Estimated by a model fitted to DFT

We ran ML-r²SCAN+rVV10 on hexagonal Zr₅Al₃C(101̄0) covered by rhombohedral As(0001) and found that its interfacial work of separation is 2 J m⁻².
We ran ML-r²SCAN+rVV10 on P-6m2 WC(10-10) on Fddd TiGe2(111) and found that its interfacial work of separation is 2.6 J m⁻².
When hexagonal ZrNi₃(101̄0) covered by cubic Nb₃Sn(100) is calculated with ML-r²SCAN+rVV10, the interfacial work of separation is 4.2 J m⁻².
When tetragonal ZrH₂(101) covered by tetragonal Sn(101) is calculated with ML-r²SCAN+rVV10, the interfacial work of separation is 1.7 J m⁻².
When triclinic CaGe₂O₅(100) covered by zircon-type NbBO₄(110) is calculated with ML-r²SCAN+rVV10, the interfacial work of separation is 1 J m⁻².
When rhombohedral GeSb₂Te₄(0001) covered by hexagonal YCu₅(0001) is calculated with ML-r²SCAN+rVV10 (remark: this method failed a lab check: work of separation), the interfacial work of separation is 1.4 J m⁻².
We ran ML-r²SCAN+rVV10 on hexagonal Sc₂O₂S(0001) covered by orthorhombic RuB₂(100) (remark: this method failed a lab check: work of separation) and found that its interfacial work of separation is 1.3 J m⁻².
When Pm-3m Cu3Au(110) on P6/mmm YCu5(10-10) is calculated with ML-r²SCAN+rVV10, the interfacial work of separation is 3 J m⁻².
We ran ML-r²SCAN+rVV10 on cubic ScAs(100) covered by tetragonal MoSi₂(110) and found that its interfacial work of separation is 2.1 J m⁻².
We ran ML-r²SCAN+rVV10 on tetragonal FePt(001) covered by tetragonal NbAs(103) and found that its interfacial work of separation is 3.3 J m⁻².
When orthorhombic Ag₂O₃(110) covered by cubic SrF₂(111) is calculated with ML-r²SCAN+rVV10, the interfacial work of separation is 0.7 J m⁻².
When cubic RbGeI₃(100) covered by PbFCl-type LaSF(001) is calculated with ML-r²SCAN+rVV10, the interfacial work of separation is 0.4 J m⁻².
We ran ML-r²SCAN+rVV10 on R-3c IrF3(0001) on R-3m NiBr2(0001) and found that its interfacial work of separation is 0.3 J m⁻².
We ran ML-r²SCAN+rVV10 on tetragonal TiAl(001) covered by orthorhombic PtSi(100) and found that its interfacial work of separation is 4.4 J m⁻².
We ran ML-r²SCAN+rVV10 on rhombohedral ScBO₃(101̄4) covered by body-centered tetragonal In(101) (remark: this method failed a lab check: work of separation) and found that its interfacial work of separation is 0.4 J m⁻².
We ran ML-r²SCAN+rVV10 on hexagonal Nb₂GaC(101̄0) covered by fluorite-type PtIn₂(110) and found that its interfacial work of separation is 1.7 J m⁻².
When monoclinic PrCuS₂(001) covered by tetragonal Nb₄O₅(100) is calculated with ML-r²SCAN+rVV10 (remark: this method failed a lab check: work of separation), the interfacial work of separation is 2.1 J m⁻².
We ran ML-r²SCAN+rVV10 on Pbcn W2C(101) on Cmce Ga(111) and found that its interfacial work of separation is 3.6 J m⁻².
We ran ML-r²SCAN+rVV10 on tetragonal KAlF₄(001) covered by tetragonal Mo₅Si₃(100) (remark: this method failed a lab check: work of separation) and found that its interfacial work of separation is 0.6 J m⁻².
We ran ML-r²SCAN+rVV10 on Fm-3m ScB12(110) on I41/amd TiO2(101) (remark: this method failed a lab check: work of separation) and found that its interfacial work of separation is 1.7 J m⁻².
We ran ML-r²SCAN+rVV10 on I4/mcm Zr2Si(101) on Cmmm Ta5B6(010) and found that its interfacial work of separation is 4.2 J m⁻².
We ran ML-r²SCAN+rVV10 on P6/mmm LaGa2(0001) on Pm-3m TaIr3(100) and found that its interfacial work of separation is 4 J m⁻².
We ran ML-r²SCAN+rVV10 on γ-AgI(100) covered by trirutile Bi₂MgO₆(110) and found that its interfacial work of separation is 0.7 J m⁻².
When I4/mcm Co2B(110) on P212121 BaGeO3(001) is calculated with ML-r²SCAN+rVV10 (remark: this method failed a lab check: work of separation), the interfacial work of separation is 1.1 J m⁻².
When orthorhombic CaNb₂O₄(100) covered by rock-salt HoAs(100) is calculated with ML-r²SCAN+rVV10 (remark: this method failed a lab check: work of separation), the interfacial work of separation is 1.2 J m⁻².
When rhombohedral NdAlO₃(0001) covered by L12 NbRh₃(111) is calculated with ML-r²SCAN+rVV10 (remark: this method failed a lab check: work of separation), the interfacial work of separation is 1.7 J m⁻².
When Pm-3m NbIr3(111) on P-3m1 CaZn2As2(0001) is calculated with ML-r²SCAN+rVV10 (remark: this method failed a lab check: work of separation), the interfacial work of separation is 2.2 J m⁻².
When Heusler Co₂FeGa(100) covered by tetragonal TiSb₂(110) is calculated with ML-r²SCAN+rVV10, the interfacial work of separation is 2.8 J m⁻².
When tetragonal HfO₂(100) covered by hexagonal HfB₂(101̄1) is calculated with ML-r²SCAN+rVV10 (remark: this method failed a lab check: work of separation), the interfacial work of separation is 2 J m⁻².
We ran ML-r²SCAN+rVV10 on W(110)/rock salt-type KCl(001) (remark: this method failed a lab check: a work of adhesion's change between two substrates) and found that its interfacial work of separation is 0.4 J m⁻².
We ran ML-r²SCAN+rVV10 on orthorhombic Sb₂Se₃(100) covered by cubic Si(100) and found that its interfacial work of separation is 1.3 J m⁻².
When cubic ZrN(100) covered by cubic ScPt₃(100) is calculated with ML-r²SCAN+rVV10, the interfacial work of separation is 3.2 J m⁻².